Neural-network predictions for known or invented materials

HfNi2 (#139) by ML-r2SCAN, quasi-harmonic to first order -> mean linear thermal expansion at 300 K by r2SCAN 10.4 10⁻⁶/K
MgMo5N4P5Th4 (#8) by ML-r2SCAN, quasi-harmonic to first order -> mean linear thermal expansion at 300 K by r2SCAN 6.8 10⁻⁶/K
arsenic pentoxide (#59) by ML-r2SCAN+rVV10 -> mean linear thermal expansion at 300 K 7.2 ppm/K
FeTa (#227) by ML-r²SCAN -> mean linear thermal expansion at 300 K 6.3 ppm/K
Ta3In6Ga6Ge4 (Fmm2) by ML-r²SCAN -> mean linear thermal expansion at 300 K 13.8 ppm/K
Sc3Te4 (#157) by ML-r2SCAN, quasi-harmonic to first order -> mean linear thermal expansion at 300 K by r2SCAN 14.1 10⁻⁶/K
copper gallium oxide (#166) by ML-r2SCAN, quasi-harmonic to first order -> mean linear thermal expansion at 300 K by r2SCAN 6.8 10⁻⁶/K
YZn5 (#191) by ML-r²SCAN -> mean linear thermal expansion at 300 K 17.4 ppm/K
STe4 (#114) by ML-r²SCAN -> mean linear thermal expansion at 300 K 24.0 ppm/K
Ni4S4Ti (#121) by ML-r²SCAN -> mean linear thermal expansion at 300 K 11.0 ppm/K
Ga4LiMg (#164) by ML-r2SCAN, quasi-harmonic to first order -> mean linear thermal expansion at 300 K by r2SCAN 23.6 10⁻⁶/K
chalcopyrite CdSb2Sn by ML-r2SCAN+rVV10 -> mean linear thermal expansion at 300 K 5.6 ppm/K